{"formula": "PbBiAl2S5F", "sg": "P-1", "xc": "ML-r2SCAN meta-GGA", "shear modulus [GPa]": 18}
{"formula": "Nd6SbO12", "sg": "I-42m", "xc": "ML-r2SCAN meta-GGA", "shear modulus [GPa]": 54}